Estimates, from a fitted model

ML-estimated elastic stiffness c_33 [gigapascals]
Zn3(AsS4)2: 62
Rb2GaNiBr3Cl4: 25.7
Cr2Ir2HoC: 316
GaN0.9Sb0.1: 306
MnGe2 (space group P63/mmc): 196
Sc2Ba: 47.2
Li3CsH8N4: 49.1
ScNiRbCl6: 37.2